Surrogate-model predictions

When Fm-3m Co2MnSi(110) on P21212 Pd7Se4(100) is calculated with ML-estimated r²SCAN+rVV10, the work of separation is 2.79 J/m². We ran ML-estimated r²SCAN+rVV10 on a film of rhombohedral InF3(0001) on orthorhombic YAlO3(110) and found that its work of separation is 1.43 J/m². When a film of tetragonal AgAlS2(103) on orthorhombic SiSe2(100) is calculated with ML-estimated r²SCAN+rVV10, the work of separation is 0.27 J/m². When a film of trigonal HfTe2(0001) on cubic Ir2P(110) is calculated with ML-estimated r²SCAN+rVV10, the work of separation is 0.91 J/m². When a film of orthorhombic Cu3Al(001) on tetragonal BaSrTi2O6(110) [perovskite (100)] is calculated with ML-estimated r²SCAN+rVV10 (remark: this method failed a lab check: work of separation), the work of separation is 1.34 J/m². We ran ML-estimated r²SCAN+rVV10 on a film of cubic LiZn(110) on orthorhombic Pd3B(010) and found that its work of separation is 3.01 J/m². We ran ML-estimated r²SCAN+rVV10 on a film of cubic LaPt2(111) on tetragonal Hf2Ge(112) and found that its work of separation is 3.32 J/m². We ran ML-estimated r²SCAN+rVV10 on I-42m Ag2BaGeS4(100) on P21/c HfO2(10-1) and found that its work of separation is 0.54 J/m². We ran ML-estimated r²SCAN+rVV10 on I41/amd MoB(001) on F-43m AlP(110) (remark: this method failed a lab check: work of separation) and found that its work of separation is 1.93 J/m². We ran ML-estimated r²SCAN+rVV10 on Fm-3m Ir(111) on Fd-3m C(110) (remark: this method failed a lab check: work of separation) and found that its work of separation is 4.84 J/m². We ran ML-estimated r²SCAN+rVV10 on I-42d ZnGeP2(110) on Cmc21 HfGeTe4(010) and found that its work of separation is 0.36 J/m². We ran ML-estimated r²SCAN+rVV10 on a film of orthorhombic Nb2C(201) on hexagonal Re(10-10) and found that its work of separation is 4.52 J/m². When a film of hexagonal MgB2(10-10) on tetragonal ZrO2(101) is calculated with ML-estimated r²SCAN+rVV10 (remark: this method failed a lab check: work of separation), the work of separation is 2.52 J/m². We ran ML-estimated r²SCAN+rVV10 on a film of hexagonal Nb3Te4(10-10) on cubic MgSc2S4(100) (remark: this method failed a lab check: work of separation) and found that its work of separation is 0.89 J/m². We ran ML-estimated r²SCAN+rVV10 on a film of monoclinic Ga4GeO8(001) on rhombohedral InSe(0001) and found that its work of separation is 0.29 J/m². We ran ML-estimated r²SCAN+rVV10 on Pnma Cr3C2(100) on Fm-3m PaAs(100) and found that its work of separation is 3.48 J/m². When a film of hexagonal Pm(0001) on cubic PbSe(111) is calculated with ML-estimated r²SCAN+rVV10 (remark: this method failed a lab check: work of separation), the work of separation is 1.92 J/m². We ran ML-estimated r²SCAN+rVV10 on a film of hexagonal Pt2B(0001) on cubic Cu3Au(100) and found that its work of separation is 4.2 J/m². When a film of cubic Fe3Al(100) on hexagonal MoP(10-11) is calculated with ML-estimated r²SCAN+rVV10, the work of separation is 3.77 J/m². When a film of tetragonal SnF4(001) on orthorhombic Pb2OClF(010) is calculated with ML-estimated r²SCAN+rVV10, the work of separation is 0.24 J/m². When a film of cubic Pd13Te3(100) on hexagonal C(0001) is calculated with ML-estimated r²SCAN+rVV10, the work of separation is 0.64 J/m². When a film of rhombohedral PdCoO2(0001) on trigonal CaMg2Sb2(0001) is calculated with ML-estimated r²SCAN+rVV10 (remark: this method failed a lab check: work of separation), the work of separation is 2.76 J/m². We ran ML-estimated r²SCAN+rVV10 on Fd-3m Bi2Ir2O7(110) on P4/nmm LaCuOSe(102) (remark: this method failed a lab check: work of separation) and found that its work of separation is 1.42 J/m². We ran ML-estimated r²SCAN+rVV10 on a film of cubic Sc3InN(110) on tetragonal ZrSiO4(100) (remark: this method failed a lab check: work of separation) and found that its work of separation is 1.52 J/m². We ran ML-estimated r²SCAN+rVV10 on a film of cubic PdGa(100) on tetragonal Ca4Bi2O(001) (remark: this method failed a lab check: work of separation) and found that its work of separation is 1.53 J/m². We ran ML-estimated r²SCAN+rVV10 on a film of tetragonal TiGa3(101) on orthorhombic SrV2O6(100) (remark: this method failed a lab check: work of separation) and found that its work of separation is 1.04 J/m². When a film of cubic Ta(110) on orthorhombic Ca2SnO4(101) is calculated with ML-estimated r²SCAN+rVV10 (remark: this method failed a lab check: work of separation), the work of separation is 2.35 J/m². When a film of trigonal HfTe2(0001) on cubic NbRh3(111) is calculated with ML-estimated r²SCAN+rVV10, the work of separation is 1.52 J/m². We ran ML-estimated r²SCAN+rVV10 on the Sr2TiO4(001) (K2NiF4 structure)–NiAl(110) interface (remark: this method failed a lab check: a work of adhesion's change between two substrates) and found that its work of separation is 1.05 J/m². We ran ML-estimated r²SCAN+rVV10 on Fd-3m NdPt2(110) on P4/mmm TiAl(001) and found that its work of separation is 4.29 J/m². When a film of hexagonal Zr5Ge3(10-10) on tetragonal PbTiO3(100) is calculated with ML-estimated r²SCAN+rVV10 (remark: this method failed a lab check: work of separation), the work of separation is 2.82 J/m². When I-43m Pd16S7(110) on Fm-3m Pb(100) is calculated with ML-estimated r²SCAN+rVV10, the work of separation is 2.05 J/m².